Estimated by a model fitted to DFT

Compound	Space group	System	Functional	Remark	Result
wurtzite zinc(II) oxide	-	interstitial vanadium atom complexed with cadmium on the zinc site	surrogate HSE06	-	complex binding energy (E_F at midgap, positive = bound) 0.24 eV
4H-SiC	P63mc	substitutional Ca on the Si site directly beside one Y atom in place of a host C atom	ML-predicted HSE06	-	binding energy (positive if they attract) (Ca_Si(+1) + Y_C(+2) → Ca_Si–Y_C(+3)) 2.94 eV
theta-Al2O3	C2/m	Sn on the Al sublattice next to one Mg atom in place of a host Al atom	estimated HSE06	shallow levels aren't counted	transition level above valence band (0/-2) 5.58 eV
monoclinic HfO2	-	single F interstitial as a nearest neighbour of substitutional Nb on the Hf site	ML-HSE06	-	binding energy with the Fermi level at mid-gap 0.35 eV